Al$_{6}$Ni$_{4}$BeNaO$_{18}$(013) [Immm], from the bulk band edges / ML-r²SCAN / ionization energy 6.63 eV
Zn$_{2}$Cu$_{3}$Ni [C2/m] / ML-PBEsol / estimated bandgap energy 0.00 eV
Fm$\bar{3}$m LiBr(110)/Fd$\bar{3}$m Si(111) interface, coincidence cell 4 / ML-r2SCAN+rVV10 with HSE06 band edges / valence band offset E$_{v}$(LiBr) − E$_{v}$(Si) -3.33 eV
AlP [P63mc], (10-10) surface / ML-RPBE / O adsorption energy (RPBE) 0.20 eV
P4/mmm CuAu(101) on I4/mmm SrO2(001) / ML-r2SCAN+rVV10 (remark: this method failed a lab check) / ideal work of separation (W$_{sep}$) 0.96 J/m^2
AuAg$_{2}$Cs$_{2}$F$_{6}$ [Immm] / ML-r²SCAN / enthalpy of formation -1.80 eV/atom
SnI$_{2}$ [P6$_{3}$/mmc], temperature: 300 / ML-r2SCAN+rVV10 / κ$_{L}$ (avg., isotopically pure, 300 K, r2SCAN-BTE) 0.84 W/mK
Fm$\bar{3}$m GeTe(100)/Cmcm AgCuS(010) / ML-r2SCAN+rVV10 (remark: this method failed a lab check) / ideal work of separation (W$_{sep}$) 0.55 J/m^2
MoTiTaZrC$_{3}$ [P1] / ML-r²SCAN / estimated bandgap energy 0.00 eV
Sn$_{2}$InBi$_{3}$O$_{8}$ [C2/m], antisite Bi on the In sublattice (Bi$_{In}$), at the defect's most favorable μ limit / ML-r2SCAN+rVV10 with HSE06 band edges (remark: further charges may be stable) / formation energy with the Fermi level at midgap 0.30 eV
Pnnm Pd$_{2}$B(010) contact on P6$_{3}$22 CaTa$_{4}$O$_{11}$(11$\bar{2}$0) / ML-r2SCAN+rVV10 with HSE06 band edges (remark: this method failed a lab check) / n-type Schottky barrier height 1.62 eV
amorphous Ge21As79 / an ML model of a learned potential / mass density (ρ) 4.66 g cm⁻³
HfBr$_{2}$(1$\bar{1}$0) [P$\bar{1}$] / ML-r2SCAN+rVV10 / γ$_{surf}$ 0.21 J/m^2
Ta$_{2}$Th$_{5}$Hf$_{5}$Y$_{6}$ [I$\bar{4}$m2] / ML-r²SCAN / enthalpy of formation 0.11 eV/atom
GaZn$_{2}$Cu$_{5}$ [P4$_{2}$/nnm] / ML-r²SCAN / B$_{0}$ 141 GPa
Pm-3m ScAl3(111) on I-43d Bi4Ge3O12(110) / ML-r2SCAN+rVV10 with HSE06 band edges (remark: this method failed a lab check) / n-type Schottky barrier height 1.53 eV
β-Al$_{0.75}$In$_{0.5}$Ga$_{0.75}$O$_{3}$–β-(Al$_{0.375}$Ga$_{0.625}$)$_{2}$O$_{3}$ heterointerface, (010) orientation, at the in-plane lattice constant of β-In$_{0.25}$Ga$_{1.75}$O$_{3}$ / an ML model of a dielectric-dependent hybrid + spin-orbit coupling (remark: this method failed a lab check) / valence band offset E$_{v}$(β-Al$_{0.75}$In$_{0.5}$Ga$_{0.75}$O$_{3}$) − E$_{v}$(β-Al$_{0.75}$Ga$_{1.25}$O$_{3}$) -0.02 eV
LiYSn [P4/nmm], (110) surface / ML-RPBE / O adsorption energy (RPBE) -1.79 eV
cobalt containing dissolved palladium at 450 kelvin / ML-r²SCAN / GB segregation free energy -0.32 eV
IrSnSiO$_{6}$ [P4$_{2}$nm] / ML-HSE06 / estimated bandgap energy 1.70 eV
W$_{2}$Cu$_{3}$Ga$_{3}$Ta$_{2}$(211) [Pmma] / ML-r²SCAN / vacuum work function 4.52 eV
In0.1875Al0.8125Sb/ZnSe0.125Te0.875 on Al0.25Ga0.75Sb(110) / ML-HSE06 + spin-orbit coupling (remark: this method failed a lab check) / valence band offset E$_{v}$(In$_{0.1875}$Al$_{0.8125}$Sb) − E$_{v}$(ZnSe$_{0.125}$Te$_{0.875}$) 0.63 eV
amorphous magnesium silicon lanthanum oxide (Mg$_{0.73}$Si$_{0.19}$La$_{0.08}$O$_{1.23}$) / ML-HSE06 (remark: a learned potential made the glass) / estimated band gap including tail states 4.95 eV
a-Se-Sb-Ta (7 at.% Sb and 6 at.% Ta, balance Se) / ML-r²SCAN (remark: a learned potential made the glass) / DC dielectric constant 11.8